Neural-network predictions for known or invented materials (not first-principles results):

cesium lanthanum tin bromide CsLaSnBr6 (P312, no. 149), at a temperature of 300 K by ML-r2SCAN+rVV10 -> lattice thermal conductivity κl in the absence of isotopic disorder 0.37 W/m-K
CdSe/Hg0.0625Zn0.375Mg0.5625Se0.8125Te0.1875 on Zn0.625Cd0.375Se(001) by ML-HSE06 + SOC (remark: this method failed a lab check) -> conduction band discontinuity ΔEc (positive if higher in the second layer) 0.88 eV